At the ML-DFT-PBEsol level, Nb3Ga (110) [P42/n, #86] shows a work function of 4.08 eV.
At the ML-r2SCAN+rVV10 level, Se-Ge-S glass (12 at.% Ge and 7 at.% S, balance Se) (remark: a learned potential made the glass) shows a formation energy of -0.01 eV atom⁻¹.
According to ML-r2SCAN with HSE06's shift, amorphous Co71Al29 oxynitride with 15% N (remark: a learned potential made the glass; this method failed a lab check) has an estimated optical gap E_opt from Tauc extrapolation of 3.70 eV.
At the ML-DFT-r2SCAN level, AgZn2AlS4 (102) [I-42m, #121] shows an IP of 6.12 eV.
According to ML-GW (G0W0@r2SCAN), C28H32CdO9 [C2, #5] has an estimated bandgap energy of 6.12 eV.
At the ML-r2SCAN with HSE06 band edges level, the point defect Mn_Ti in La2TiO5 [Pnma, #62] (remark: further charges may be stable) shows a (+/0) CTL above the VBM of 1.54 eV.
At the ML-r2SCAN on a learned potential's paths level, F migration by the interstitial mechanism in Ba5(BO3)3F [Cm] (charge: -1, path: the easiest) shows a diffusion energy barrier of 0.22 eV.
At the ML-DFT-r2SCAN level, Ra5Zr5Se6O9 (001) [Cm, #8] shows an IP of 4.51 eV.
According to ML-r2SCAN+rVV10 with HSE06 band edges, the Al(111)/ZnTiO3(0001) (ilmenite structure) interface has an n-type barrier height of 0.95 eV.
According to ML-r2SCAN+rVV10, amorphous W88H12 at 2.375 g/cm³ (remark: a learned potential made the glass) has a formation energy of 0.55 eV atom⁻¹.
At the ML-DFT-r2SCAN level, Sr4Pd3 (100) [I-43d, #220] shows a surface energy per unit area of 0.60 J/m^2.
At the ML-PBE0 level, La3YO6 [R-3, #148] (remark: without LO-TO splitting) shows a highest optical phonon frequency at Γ of 565 1/cm.